Surrogate-model predictions

1. Fm-3m La(110) on Pm-3m TiRu(110): surrogate r2SCAN+rVV10 work of separation 2.86 J/m²
2. Cmcm LaRh(111) on Fm-3m ThSe(100): surrogate r2SCAN+rVV10 work of separation 1.56 J/m²
3. MgGeP₂(100) [I4̄2d] grown on CaI₂(0001) [P3̄m1]: surrogate r2SCAN+rVV10 work of separation 0.16 J/m²
4. La₄Ti₃O₁₂(101̄4) [R3̄] grown on BiO₂(100) [C2/c]: surrogate r2SCAN+rVV10 work of separation 1.27 J/m²
5. Pbcn FeAl3Si2(100) on Ibam SiSe2(100): surrogate r2SCAN+rVV10 (remark: this method failed a lab check: work of separation) work of separation 0.44 J/m²
6. Im-3m Na(100) on P63/mmc Ta4AlC3(0001): surrogate r2SCAN+rVV10 work of separation 1.34 J/m²
7. AgAuF₄(110) [I4/mcm] grown on CuAlSe₂(110) [I4̄2d]: surrogate r2SCAN+rVV10 work of separation 1.32 J/m²
8. YNi₂(111) [Fd3̄m] grown on Cs(100) [Im3̄m]: surrogate r2SCAN+rVV10 work of separation 0.76 J/m²
9. P42/nmc HfO2(100) on Pm-3m BaZrO3(110): surrogate r2SCAN+rVV10 work of separation 2 J/m²
10. AlInAs₂(112) [P4̄m2] [zincblende (110)] grown on GaAs(110) [F4̄3m]: surrogate r2SCAN+rVV10 work of separation 1.68 J/m²
11. Zr₂Ni(110) [I4/mcm] grown on Ti(101̄0) [P6₃/mmc]: surrogate r2SCAN+rVV10 work of separation 3.97 J/m²
12. NiAl(110) on Sr-ended SrZrO3(101) (orthorhombic perovskite structure): surrogate r2SCAN+rVV10 (remark: this method failed a lab check: a work of adhesion's change between two substrates) work of separation 1.44 J/m²
13. CaTiO₃(100)/Mg(0001) interface: surrogate r2SCAN+rVV10 (remark: this method failed a lab check: a work of adhesion's change between two substrates) work of separation 0.92 J/m²
14. R-3 ScCl3(0001) on P63mc GaN(0001)A: surrogate r2SCAN+rVV10 work of separation 1.02 J/m²
15. InTe(100) [Fm3̄m] grown on BeSiN₂(010) [Pna2₁]: surrogate r2SCAN+rVV10 (remark: this method failed a lab check: work of separation) work of separation 0.71 J/m²
16. ZnRh₂O₄(100) [Fd3̄m] grown on InP(100) [F4̄3m]: surrogate r2SCAN+rVV10 work of separation 3.03 J/m²
17. Mg(0001) [P6₃/mmc] grown on CaAgAs(101̄0) [P6̄2m]: surrogate r2SCAN+rVV10 (remark: this method failed a lab check: work of separation) work of separation 1.62 J/m²
18. Pm-3m NdHg(111) on Fm-3m CoSi2(110): surrogate r2SCAN+rVV10 work of separation 2.67 J/m²
19. NdSe(100) [Fm3̄m] grown on HfO₂(111) [Fm3̄m]: surrogate r2SCAN+rVV10 (remark: this method failed a lab check: work of separation) work of separation 0.99 J/m²
20. Cr₂AlC(101̄0) [P6₃/mmc] grown on PtSn(101̄0) [P6₃/mmc]: surrogate r2SCAN+rVV10 work of separation 1.67 J/m²
21. CaAg(010) [Cmcm] grown on WC(101̄0) [P6̄m2]: surrogate r2SCAN+rVV10 work of separation 2.28 J/m²
22. WSi₂(001) [I4/mmm] grown on ScAl₃(100) [Pm3̄m]: surrogate r2SCAN+rVV10 work of separation 2.83 J/m²
23. Nb₂B₃(111) [Cmcm] grown on ZrH₂(101) [I4/mmm]: surrogate r2SCAN+rVV10 work of separation 2.67 J/m²
24. Al(111) [Fm3̄m] grown on Na₃OCl(110) [Pm3̄m]: surrogate r2SCAN+rVV10 (remark: this method failed a lab check: work of separation) work of separation 0.68 J/m²
25. IrSi(101) [Pnma] grown on InBr(010) [Cmcm]: surrogate r2SCAN+rVV10 (remark: this method failed a lab check: work of separation) work of separation 0.9 J/m²
26. Fm-3m SrS(100) on I41/amd YPO4(110): surrogate r2SCAN+rVV10 work of separation 0.51 J/m²
27. Fm-3m Au(111) on Fm-3m LaSb(100): surrogate r2SCAN+rVV10 work of separation 1.5 J/m²
28. CaAl₄O₇(100) [C2/c] grown on LaAlO₃(0001) [R3̄c]: surrogate r2SCAN+rVV10 work of separation 2.05 J/m²
29. Cmcm CsCuO(110) on P63mc AlN(10-10): surrogate r2SCAN+rVV10 work of separation 0.73 J/m²
30. Pnnm RuSb2(010) on Fddd SrN6(011): surrogate r2SCAN+rVV10 work of separation 0.57 J/m²
31. Ge₂As₂Te₅(0001) [P3̄m1] grown on CaAgP(101̄0) [P6̄2m]: surrogate r2SCAN+rVV10 work of separation 0.94 J/m²
32. ZrN(100) [Fm3̄m] grown on Mg(0001) [P6₃/mmc]: surrogate r2SCAN+rVV10 work of separation 1.3 J/m²